NaScSe2 [Fd-3m], (110) surface by ML-r2SCAN+rVV10 → surface energy per unit area 0.73 J/m2
(0 1 1) Cs8Hf2O9 surface [P1] by ML-r²SCAN → surface energy per unit area 0.25 J/m2